Machine-learning estimates, not calculations

{"formula": "C40 TaGe2(10-10) on an orthorhombic BaBr2(101) substrate", "xc": "ML-estimated r2SCAN+rVV10", "remark": "this method failed a lab check: work of separation", "W_sep [J/m2]": 0.9}
{"formula": "1T'-MoTe2(001) on a tetragonal MgF2(101) substrate", "xc": "ML-estimated r2SCAN+rVV10", "remark": "this method failed a lab check: work of separation", "W_sep [J/m2]": 0.2}
{"formula": "Pt(111)/LaGaO3(010) (orthorhombic perovskite structure) interface", "xc": "ML-estimated r2SCAN+rVV10", "remark": "this method failed a lab check: a work of adhesion's change between two substrates", "W_sep [J/m2]": 2}
{"formula": "cubic La(100) on a hexagonal ZrNi3(10-10) substrate", "xc": "ML-estimated r2SCAN+rVV10", "W_sep [J/m2]": 3.3}
{"formula": "F-43m BN(111)A on P63/mmc BaAgP(0001)", "xc": "ML-estimated r2SCAN+rVV10", "W_sep [J/m2]": 1.1}
{"formula": "Cmcm BaPd(010) on P-6m2 WN(0001)", "xc": "ML-estimated r2SCAN+rVV10", "W_sep [J/m2]": 2.9}
{"formula": "cubic Cu3TaSe4(100) on a cubic GaP(100) substrate", "xc": "ML-estimated r2SCAN+rVV10", "W_sep [J/m2]": 1.1}
{"formula": "B2 HoMg(110) on an α-CdP2(100) substrate", "xc": "ML-estimated r2SCAN+rVV10", "remark": "this method failed a lab check: work of separation", "W_sep [J/m2]": 1.8}